Estimated by a model fitted to DFT

polar orthorhombic HfO$_2$, migration of the Ni$_\text{Hf}$–Vac$_\text{Hf}$ pair, doubly positive
functional: ML-r2SCAN meta-GGA
migration barrier: 3.01 eV